Values estimated by a neural network for materials that may not exist (not calculations).

ML-r2SCAN run on NiSnSb (P2₁/c) finished: minimum plasma frequency = 2.4 eV
ML-r2SCAN run on CoNiPt₂ (C2/m) finished: net magnetization = 0.81 T
ML-r²SCAN+rVV10 run on AgCuP₂Se₄ (C2) finished: bulk modulus = 31 GPa
ML-r²SCAN+rVV10 run on Bi4Sb3S (Pm) finished: elastic stiffness constant C12 = 27 GPa
ML-r2SCAN run on BaCd3O4 (P1) finished: largest thin-film piezoelectric coefficient e31,f = 1.6 C m⁻²
ML-r2SCAN run on TiVIn2 (P4/mmm) finished: rms Fermi velocity ⟨v_F²⟩^(1/2) = 3.4 ×10⁵ m/s
ML-r2SCAN run on CoPd2 (Fd-3m) finished: absorption cross section per unit volume of a small sphere in water from 400 to 700 nm = 15 μm²/μm³
ML-r²SCAN shifted to the HSE06 gap run on Mg₂YNbO₆ (R3) finished: estimated optical absorption onset relative to Eg = 0.06 eV
ML-r²SCAN+rVV10 run on Sc₄Bi₂AsSe (P2/m) (remark: probably metallic, and in good metals electrons carry most of the heat) finished: minimal lattice thermal conductivity (k_min) = 0.67 W/(m K)
ML-r²SCAN+rVV10 and r²SCAN run on La3BiSe6 (R-3) finished: highest polar longitudinal optical phonon frequency = 206 1/cm
ML-r2SCAN run on Zn2AlCr3O8 (R-3m), at 300 K finished: heat-capacity-weighted relative anharmonic linewidth (% of phonon frequency) = 0.6
ML-r2SCAN run on Li₃BO₃ (lithium orthoborate) (P2₁/c) finished: universal anisotropy index A^U = 0.6
ML-r2SCAN run on K₂VF₆ (I4/mmm) finished: c-axis electron effective mass = 17 m_0
ML-r²SCAN+rVV10 run on tetragonal Ta₄N₅(001) on a β-Co(100) substrate finished: minimum atom–atom distance between film and substrate = 2.0 Å
ML-r²SCAN+U run on Mn₁₁Nb₄O₂₁ (P3̄c1) finished: Poisson's ratio ν = 0.35
ML-r2SCAN run on NaAcTi2O6 (R3) finished: basal-plane hole effective mass = 2.3 m_0